{"compound": "Sc2NbAsO7", "space_group": "P2/c", "system": "(010) surface, from the bulk band edges", "method": "ML-DFT-HSE06", "E_vac − E_CBM [eV]": 3.1}
{"compound": "BaCuGa2Si", "space_group": "R-3", "method": "ML-DFT-r2SCAN", "second-order elastic constant C44 [GPa]": 41}
{"compound": "Ag2AuGe", "space_group": "F-43m", "method": "ML-DFT-r2SCAN", "D(EF) [per eV per atom]": 0.24}
{"compound": "Lu3ThZrSb3O16", "space_group": "Cm", "system": "Cu_i", "method": "ML-r2SCAN, against HSE06's band edges", "depth of the defect's deepest level from the nearer band edge [eV]": 1.9}